ML-r²SCAN+rVV10 with HSE06 band edges predicts that the BeO (11-20)/cubic HfO2 (110) heterojunction has a valence offset (film less substrate) of -0.70 eV.